Approximate values from a learned model for real and hypothetical materials (not calculations)

PrGaO3 (R-3c), (11-20) surface / ML-r2SCAN / specific surface energy 1.28 J/m2
V6MnFe(102) (P4/mmm) / ML-r2SCAN / specific surface energy 2.69 J/m2
CoAuCl6 (P-1), (012) surface / ML-r²SCAN+U+rVV10 / specific surface energy 0.17 J/m2
NaLi2Pa3Ge3O15(10-12) (P3) / ML-r2SCAN / specific surface energy 0.98 J/m2